These calculated values have been blurred a little, so none is exact.

For MoN(10−11) with a Ru(0001) overlayer, the approximate r2SCAN+rVV10 work of separation is about 4.47 J/m².
The approximate r2SCAN+rVV10 value of the work of separation for monoclinic Pb2O3(100) on monoclinic BiScO3(010) is 0.9 J/m².
In the case of rhombohedral Sr2NI(10-11) on tetragonal AgAlS2(110), the work of separation from approximate r2SCAN+rVV10 is 0.5 J/m².
Applied to Pnma MoO3(100) on F-43m AlAs(110), approximate r2SCAN+rVV10 gives the work of separation as about 1.43 J/m².
With the approximate r2SCAN+rVV10 functional, the work of separation for hexagonal AuSn(10-11) on orthorhombic AuSn4(010) works out to 1.20 J/m².
For the work of separation for I-42d AgGaSe2(110) on I4/mmm Li2CN2(100), the approximate r2SCAN+rVV10 value is about 0.7 J/m².
Approximate r2SCAN+rVV10 | cubic Fe(110) on rhombohedral RhF3(10-14) (remark: this method failed a lab check: work of separation) | work of separation | 4.06 J/m²
Our approximate r2SCAN+rVV10 estimate of the work of separation for cubic ZnSe(110) on tetragonal Cs2HgO2(110) is 0.2 J/m².
Density functional theory with approximate r2SCAN+rVV10 puts the work of separation for P42/mnm MnF2(100) on Pm-3m SrTiO3(110) at 1.7 J/m².
Entry for HfO2(001) (Pbca) on cubic Bi12SiO20(100): approximate r2SCAN+rVV10 work of separation = about 1.94 J/m².
We report the approximate r2SCAN+rVV10 work of separation for orthorhombic TaB(001) on cubic ZrC(100) as 3.2 J/m².
The approximate r2SCAN+rVV10 data give the work of separation for tetragonal Cu2CdGeSe4(001) on tetragonal ZnGeAs2(100) as about 0.8 J/m².
When I4/m Ti5Te4(100) on Cmc21 BaZnF4(010) (remark: this method failed a lab check: work of separation) is treated with approximate r2SCAN+rVV10, the work of separation is about 0.16 J/m².
If you need the work of separation for P42/mmc PtS(110) on Fd-3m CoCr2O4(111), approximate r2SCAN+rVV10 gives 2.0 J/m².
The approximate r2SCAN+rVV10 functional places the work of separation for MgF2(110) with a Pb(111) overlayer (remark: this method failed a lab check: a work of adhesion's change between two substrates) at 0.5 J/m².
Modelling Fm-3m SrS(100) on P-3m1 Ba3MgNb2O9(01-11) with approximate r2SCAN+rVV10, one finds that the work of separation is 1.30 J/m².
